ML-DFT (r2SCAN) gives the Rh(N) alloy at 900 K a free energy of grain boundary segregation of -0.84 eV.